Within ML-r2SCAN with HSE06 band edges, Al incorporated on the C sublattice in SiC (P3m1) (remark: further charges may be stable) is found to have a (+1/0) donor level above the valence band of 1.38 eV. Te incorporated on the N sublattice in CuSCN (R3m) was studied in ML-r2SCAN with HSE06 band edges (remark: further charges may be stable), where its (+1/0) donor level above the valence band equals 0.89 eV. Within ML-r2SCAN with HSE06 band edges, La incorporated on the H sublattice in C22H17N (C2) (remark: further charges may be stable) is found to have a (+1/0) donor level above the valence band of 1.86 eV. Within ML-DD-RSH-CAM, Cl incorporated on the O sublattice in TiSe2O6 (P21/c) (remark: further charges may be stable) is found to have a (+1/0) donor level above the valence band of 3.71 eV. I incorporated on the S sublattice in Rb2P2S6 (Immm) was studied in ML-r2SCAN with HSE06 band edges (remark: further charges may be stable), where its (+1/0) donor level above the valence band equals 1.43 eV. Within ML-DD-RSH-CAM, interstitial Sb in GdSbO4 (C2/c) (remark: further charges may be stable) is found to have a (+1/0) donor level above the valence band of 5.02 eV. Within ML-DD-RSH-CAM, interstitial Zn in WZn3O6 (R-3) (remark: further charges may be stable) is found to have a (+1/0) donor level above the valence band of 4.66 eV. Within ML-r2SCAN with HSE06 band edges, Cl incorporated on the O sublattice in Sc2Ni2O7 (Fd-3m) (remark: further charges may be stable) is found to have a (+1/0) donor level above the valence band of 1.86 eV. Interstitial H in MgHgSe2 (P-4m2) was studied in ML-r2SCAN+rVV10 with HSE06 band edges (remark: further charges may be stable), where its (+1/0) donor level above the valence band equals 1.49 eV. Antisite P on the Se sublattice in Pb2P2Se6 (P21/c) was studied in ML-HSE (remark: further charges may be stable), where its (+1/0) donor level above the valence band equals 0.57 eV. Within ML-DD-RSH-CAM, Cl incorporated on the S sublattice in WCu2S4 (I-42m) (remark: further charges may be stable) is found to have a (+1/0) donor level above the valence band of 1.44 eV. Within ML-HSE, a Be-site vacancy in BeMgSi2As4 (I-4) (remark: further charges may be stable) is found to have a (+1/0) donor level above the valence band of 0.28 eV. Antisite Ca on the Na sublattice in AlCa2NaS4 (I-42m) was studied in ML-r2SCAN with HSE06 band edges (remark: further charges may be stable), where its (+1/0) donor level above the valence band equals 4.03 eV. Nb incorporated on the Zr sublattice in Zr4Sr3RaO12 (I4mm) was studied in ML-HSE (remark: further charges may be stable), where its (+1/0) donor level above the valence band equals 4.02 eV. F on O's site in MgZnO2 (Pmc21) was studied in ML-HSE (remark: further charges may be stable), where its (+1/0) donor level above the valence band equals 3.82 eV. Within ML-DD-RSH-CAM, antisite Ta on the Po sublattice in Ta6Sr3Po4O26 (P-62m) (remark: further charges may be stable) is found to have a (+1/0) donor level above the valence band of 4.55 eV. Within ML-r2SCAN with HSE06 band edges, Ba incorporated on the Cs sublattice in NbCsB2O6 (Pmn21) (remark: further charges may be stable) is found to have a (+1/0) donor level above the valence band of 4.00 eV. Interstitial Ir in GeIrO4 (P2/c) was studied in ML-HSE (remark: further charges may be stable), where its (+1/0) donor level above the valence band equals 1.37 eV. Vanadium incorporated on the In sublattice in ordered In0.25Al0.75As (P-43m) was studied in ML-r2SCAN with HSE06 band edges (remark: further charges may be stable), where its (+1/0) donor level above the valence band equals 0.06 eV. Within ML-HSE, Cl incorporated on the O sublattice in NbLuO4 (I41/a) (remark: further charges may be stable) is found to have a (+1/0) donor level above the valence band of 3.86 eV. Vanadium incorporated on the Al sublattice in BaAlBO3F2 (P-62c) was studied in ML-HSE (remark: further charges may be stable), where its (+1/0) donor level above the valence band equals 3.07 eV. Within ML-HSE, a Sb-site vacancy in Ca6Sb2AsP (P21/c) (remark: further charges may be stable) is found to have a (+1/0) donor level above the valence band of 1.59 eV. Within ML-r2SCAN with HSE06 band edges, Ni on Cu's site in Cu2InAlS4 (I-4) (remark: further charges may be stable) is found to have a (+1/0) donor level above the valence band of 0.78 eV. Within ML-r2SCAN+rVV10 with HSE06 band edges, S on Cl's site in Be2Te7Cl6 (Pnnm) (remark: further charges may be stable) is found to have a (+1/0) donor level above the valence band of 0.36 eV.